Properties predicted by machine learning for real and hypothetical materials (not calculations)

ZnSrS$_2$ [Pnma], at 300 kelvin; ML-r²SCAN+rVV10; phonon thermal conductivity of the isotopically pure crystal: 1.72 W m-1 K-1
HfGeF$_8$ [P2$_1$/c], at 300 kelvin; ML-r²SCAN+rVV10; phonon thermal conductivity of the isotopically pure crystal: 2.71 W m-1 K-1
ordered AgAl$_{0.5}$Ga$_{0.5}$TeSe [C2], at 300 kelvin; ML-r²SCAN+rVV10; phonon thermal conductivity of the isotopically pure crystal: 0.65 W m-1 K-1
CuLu$_3$GeS$_7$ [P$\bar{1}$], at 300 kelvin; ML-r²SCAN; phonon thermal conductivity of the isotopically pure crystal: 1.53 W m-1 K-1
Pt$_2$Y$_2$Se$_7$ [Fd$\bar{3}$m], temperature: 300; ML-r²SCAN; average lattice thermal conductivity κ$_L$ at 300 K without isotope scattering (Boltzmann transport equation, r2SCAN): 5.8 W m-1 K-1
W$_3$ZnCa$_2$O$_{12}$ [C2/m]; ML-r²SCAN; average lattice thermal conductivity κ$_L$ at 300 K without isotope scattering (Boltzmann transport equation, r2SCAN): 1.98 W m-1 K-1
SmAlO$_4$ [Cm], temperature: 300; ML-r²SCAN; average lattice thermal conductivity κ$_L$ at 300 K without isotope scattering (Boltzmann transport equation, r2SCAN): 10.0 W m-1 K-1
CuSeO$_3$ [P$\bar{1}$], at 300 kelvin; ML-r²SCAN+rVV10; phonon thermal conductivity of the isotopically pure crystal: 3.9 W m-1 K-1
SnMg$_6$O$_8$ [Fm$\bar{3}$m]; ML-r²SCAN; average lattice thermal conductivity κ$_L$ at 300 K without isotope scattering (Boltzmann transport equation, r2SCAN): 10.7 W m-1 K-1
MoHg$_4$Ta$_3$O$_{14}$ [P2/c]; ML-r²SCAN; average lattice thermal conductivity κ$_L$ at 300 K without isotope scattering (Boltzmann transport equation, r2SCAN): 1.66 W m-1 K-1
AgHoTe$_2$ [P$\bar{4}$2$_1$m], at 300 kelvin; ML-r²SCAN+rVV10; phonon thermal conductivity of the isotopically pure crystal: 1.16 W m-1 K-1
Li3AgTe2 [Ibam]; ML-r²SCAN; average lattice thermal conductivity κ$_L$ at 300 K without isotope scattering (Boltzmann transport equation, r2SCAN): 1.23 W m-1 K-1
Fe$_5$Ba$_4$N$_4$O$_{22}$ [Cmce], at 300 kelvin; ML-r²SCAN+U; phonon thermal conductivity of the isotopically pure crystal: 1.36 W m-1 K-1
Li3Y4AgSn4Se12 [P21]; ML-r²SCAN+rVV10; average lattice thermal conductivity κ$_L$ at 300 K without isotope scattering (Boltzmann transport equation, r2SCAN): 0.67 W m-1 K-1
KHC$_4$O$_4$Cl$_2$ [P1], at 300 kelvin; ML-r²SCAN; phonon thermal conductivity of the isotopically pure crystal: 0.91 W m-1 K-1
Ba4YCr3O12 [R-3m], at 300 K; ML-r²SCAN+U; phonon thermal conductivity of the isotopically pure crystal: 2.17 W m-1 K-1
Hg$_2$In$_4$La$_2$Rb$_4$Te$_8$S$_5$ [P$\bar{1}$]; ML-r²SCAN+rVV10; average lattice thermal conductivity κ$_L$ at 300 K without isotope scattering (Boltzmann transport equation, r2SCAN): 0.39 W m-1 K-1
BiCrMnO6 [P42nm], at 300 K; ML-r²SCAN+U; phonon thermal conductivity of the isotopically pure crystal: 15.1 W m-1 K-1
Li2BeGeSe4 [I-4], at 300 K; ML-r²SCAN; phonon thermal conductivity of the isotopically pure crystal: 9.3 W m-1 K-1
FeAsO4 [C2221]; ML-r²SCAN; average lattice thermal conductivity κ$_L$ at 300 K without isotope scattering (Boltzmann transport equation, r2SCAN): 2.96 W m-1 K-1
Mg$_3$SiO$_8$ [P2/m], temperature: 300; ML-r²SCAN; average lattice thermal conductivity κ$_L$ at 300 K without isotope scattering (Boltzmann transport equation, r2SCAN): 19.4 W m-1 K-1
Ca$_2$BaP$_2$O$_8$ [R$\bar{3}$], at 300 kelvin; ML-r²SCAN; phonon thermal conductivity of the isotopically pure crystal: 2.18 W m-1 K-1
AgGaTeSe [I212121], at 300 K; ML-r²SCAN+rVV10; phonon thermal conductivity of the isotopically pure crystal: 0.61 W m-1 K-1
Rh$_2$MgO$_4$ [Fd$\bar{3}$m]; ML-r²SCAN; average lattice thermal conductivity κ$_L$ at 300 K without isotope scattering (Boltzmann transport equation, r2SCAN): 59 W m-1 K-1